Estimates, from a fitted model

For each compound: ML-estimated volume per atom [Å^3]; ML-estimated Debye temperature θ_D [K]
ZrIn is 22 309
PH3BaMn2O3 (R-3, No. 148) is 12.9 334
Eu5Al5Pt4 is 22 215
RbCuBr3 is 29 136
EuV2P2Se9 is 25 199
CoGe6Rh5Y is 15.3 378
VNiGe is 13.0 419
Tl3Ta5O14 is 14.0 333
Ca2Zn2SF6 is 14.1 379
Mg2SiSe4 is 23 283
CsSmP4O12 is 14.6 367
BaZr(PO4)2 is 14.6 409
Gd3NbO7 is 13.6 422
NaMoSe3 (P21/c, No. 14) is 24 176
Te2ZnW2O11 is 13.3 295
Li1.4Na0.6Eu1.45Ta3O10 (I4/mmm, No. 139) is 12.4 419
Ca14Si2I18O9 is 29 172
LuGe2Ru2 is 17.0 275
Cu2PdI6 is 32 131
PbS0.15Se0.85 is 28 167
AlBiCl4 is 29 146
Ba2AlPd2 is 27 175
La3Sn4S7 is 25 245
Gd3RuS7 is 21 288